Q: What does ML-r²SCAN give for amorphous Hf40Ti25Sr23Al12 oxide (remark: a learned potential made the glass)?
A: The static dielectric constant is 16.8.

Q: What does ML-r²SCAN give for amorphous Ti74Fe14Y12 oxide (remark: a learned potential made the glass)?
A: The static dielectric constant is 27.9.